ML-r²SCAN gives Ge$_3$CoNi$_2$ (No. 65) a bulk modulus B of 151 GPa. ML-r2SCAN+U predicts that Sr$_7$In$_3$O$_2$ (No. 40) (remark: without LO-TO splitting) has a maximum zone-center phonon frequency (no LO-TO splitting) of 312 1/cm. ML-r²SCAN gives Y2Rh2In3 (C2/m) an estimated band gap of 0.00 eV. ML-r2SCAN+D3 predicts that Te-Sb-Ge-Si glass (26 at.% Sb, 17 at.% Ge and 8 at.% Si, balance Te) (remark: a learned potential made the glass) has an estimated E$_g$ excluding tail states of 1.01 eV. ML-r2SCAN+U predicts that YHfCuAu$_4$S$_5$O$_3$ (No. 82) has an estimated band gap of 0.00 eV. ML-HSE06+SOC gives the interface of Al$_{0.9375}$Ga$_{0.0625}$As$_{0.5625}$P$_{0.4375}$ with Al$_{0.4375}$Ga$_{0.5625}$As$_{0.75}$Sb$_{0.25}$ (substrate: Al$_{0.1875}$Ga$_{0.8125}$As(110)) (remark: this method failed a lab check) a valence band lineup (first layer measured from the second layer) of -0.91 eV. ML-r²SCAN gives LiSbSe3 (R3m) an electronic part of the relative permittivity (ε$_{el}$) of 12.1. an ML model of a learned potential gives Ti$_{21.3}$Mg$_{19.7}$O$_{52.5}$N$_{6.5}$ glass a ρ of 3.88 g/cm3. ML-HSE06 predicts that YFeS$_2$(S$_2$) (No. 2) has an estimated band gap of 1.56 eV. ML-r²SCAN gives a Ba$_3$Zr gate electrode on HfO$_2$, interfacial oxygen 2 nm⁻² (remark: a learned potential made the glass) a rigid work of separation of 2.81 J/m^2. ML-r2SCAN+rVV10 with HSE06 band edges gives a Nb-on-Ag antisite defect in Ag$_3$NbSe$_2$Te$_2$ (No. 35) (remark: further charges may be stable) a (-/0) defect level above the top of the valence band of 1.54 eV. an ML model of a dielectric-dependent hybrid+SOC gives the interface of β-Ga$_2$O$_3$ with β-Al$_{0.25}$In$_{0.5}$Ga$_{1.25}$O$_3$ (substrate: β-AlIn$_{0.5}$Ga$_{0.5}$O$_3$($\bar{2}$01)) (remark: this method failed a lab check) a valence band lineup (first layer measured from the second layer) of -0.30 eV. ML-r2SCAN with HSE06 band edges predicts that the W$_2$B/SiGe(001) interface (remark: this method failed a lab check) has a Schottky barrier to the conduction band of 0.65 eV. ML-r2SCAN with HSE06 band edges gives a vacant N site in Ba$_3$Sr$_2$Si$_2$N$_6$ (No. 15) (remark: further charges may be stable) a (0/+) defect level above the top of the valence band of 2.24 eV. an ML model of a dielectric-dependent hybrid+SOC predicts that the interface of YSc$_{0.25}$Ga$_{0.75}$O$_3$ with LaGa$_{0.25}$Al$_{0.75}$O$_3$ (substrate: LaAl$_{0.75}$In$_{0.25}$O$_3$(001)) (remark: this method failed a lab check) has a valence band lineup (first layer measured from the second layer) of -0.21 eV. an ML model of a dielectric-dependent hybrid+SOC gives β-Al0.75Ga1.25O3/β-Al1.5In0.5O3 on β-Al1.25Ga0.75O3(010) (remark: this method failed a lab check) a valence band lineup (first layer measured from the second layer) of 0.23 eV. ML-r²SCAN gives Mo-B-Si glass (33 at.% B and 10 at.% Si, balance Mo) (remark: a learned potential made the glass; the modulus is about 15% above a fully relaxed glass's) an E-modulus of 253 GPa. ML-r2SCAN, quasi-harmonic to first order gives BaCaSb$_4$Au$_4$ (No. 11) a mean linear thermal expansion coefficient at 300 K from r2SCAN of 16.6 ×10⁻⁶ K⁻¹. an ML model of a learned potential gives S-Ge-Te glass (23 at.% Ge and 11 at.% Te, balance S) a ρ of 2.80 g/cm3. ML-r2SCAN+rVV10 gives NaSn$_2$C$_6$ (No. 12) an average linear thermal expansivity at T = 300 K of 14.6 ×10⁻⁶ K⁻¹. ML-r2SCAN+rVV10 predicts that BeZnH$_4$ (No. 88) has a static k value of 10.9. ML-HSE06 predicts that Gd(OH)$_2$Cl (No. 11) has an estimated band gap of 6.19 eV. ML-r2SCAN+rVV10 predicts that Sr4La4Ag4SeS3O8 (I-4) (remark: without LO-TO splitting) has a maximum zone-center phonon frequency (no LO-TO splitting) of 507 1/cm. ML-r2SCAN+rVV10 predicts that Hf-Ti glass (32 at.% Ti, balance Hf, 2.604 g/cm3) (remark: a learned potential made the glass) has an E$_{form}$ of 0.25 eV/atom. ML-r²SCAN predicts that Te$_6$S$_3$O$_{20}$ (No. 31) (at 300 K) has a monoisotopic lattice thermal conductivity of 1.07 W m⁻¹ K⁻¹. ML-r²SCAN gives Sr$_2$PtInO$_6$ (No. 14) a plasma frequency of 1.13 eV. ML-HSE06 gives CaSc$_2$F$_8$ (No. 5) an estimated band gap of 8.90 eV. ML-r²SCAN gives the Y$_3$Si$_5$/CdTe(001) interface a γ$_{int}$ of -0.09 J/m^2. ML-r²SCAN predicts that MnPdTe$_6$ (No. 148) has a bulk modulus B of 42.6 GPa. ML-HSE06 predicts that pyrochlore Tl$_2$Ge$_2$O$_7$ has an estimated band gap of 1.25 eV. ML-HSE06+SOC predicts that In0.9375Al0.0625As0.75P0.25/GaSb on InP(001) (remark: this method failed a lab check) has a conduction band lineup (second layer measured from the first layer) of 0.84 eV. ML-r2SCAN, quasi-harmonic to first order gives Ca$_2$Ti$_5$O$_{12}$ (No. 12) a mean linear thermal expansion coefficient at 300 K from r2SCAN of 7.5 ×10⁻⁶ K⁻¹.